Surrogate-model predictions

surrogate r²SCAN+rVV10 run on Na2O(111) (antifluorite type) with a TiAl(101) overlayer (remark: this method failed a lab check: a work of adhesion's change between two substrates) finished: separation work = 0.5 J/m2
surrogate r²SCAN+rVV10 run on Pm-3m ZrRh3(100) on Cmcm HfTe5(010) finished: ideal work of separation (W_sep) = 1.7 J/m2
surrogate r²SCAN+rVV10 run on Ta2Si(112) (CuAl2 type) with an Ir(001) overlayer (remark: this method has passed no lab check, and failed one on pairs that react) finished: separation work = 5.6 J/m2
surrogate r²SCAN+rVV10 run on PrPt2(100) (Fd-3m)/PrHg(100) (Pm-3m) stack finished: ideal work of separation (W_sep) = 3.3 J/m2
surrogate r²SCAN+rVV10 run on ZrGe2(010) (Cmcm)/BaTiF6(10-10) (R-3m) stack (remark: this method failed a lab check: work of separation) finished: ideal work of separation (W_sep) = 0.9 J/m2
surrogate r²SCAN+rVV10 run on Zr2Si(211) (I4/mcm)/GaBO3(10-11) (R-3c) stack (remark: this method failed a lab check: work of separation) finished: ideal work of separation (W_sep) = 2.2 J/m2
surrogate r²SCAN+rVV10 run on Pm-3m TmIn3(111) on Fm-3m PbTe(100) (remark: this method failed a lab check: work of separation) finished: ideal work of separation (W_sep) = 0.8 J/m2
surrogate r²SCAN+rVV10 run on Ni3Si(110) (Pm-3m)/NbSe3(001) (P21/m) stack finished: ideal work of separation (W_sep) = 2.4 J/m2
surrogate r²SCAN+rVV10 run on Pnma PdSi(101) on Im-3m Nb(110) finished: ideal work of separation (W_sep) = 3.6 J/m2
surrogate r²SCAN+rVV10 run on CaCd2P2(0001) (P-3m1)/MgSiN2(010) (Pna21) stack finished: ideal work of separation (W_sep) = 0.9 J/m2
surrogate r²SCAN+rVV10 run on Pd3Sn(110) (Pm-3m)/Mg2GeO4(110) (Fd-3m) stack (remark: this method failed a lab check: work of separation) finished: ideal work of separation (W_sep) = 1.9 J/m2
surrogate r²SCAN+rVV10 run on Co(0001) on RuSi(110) (caesium chloride structure) (remark: this method has passed no lab check, and failed one on pairs that react) finished: separation work = 3.8 J/m2